# A fitted model's guesses for possibly hypothetical materials (not simulated directly)

When SrBi2NiSe5 (space group C2/m) is calculated with ML-HSE06 with spin-orbit coupling where it matters, averaged at 300 K, over all directions, the mean hole mass in HSE06 is 0.78 mₑ. We ran ML-r²SCAN+D3 on amorphous Ge32Sb16S35Se17 (remark: a learned potential made the glass) and found that its formation energy is -0.15 eV/atom.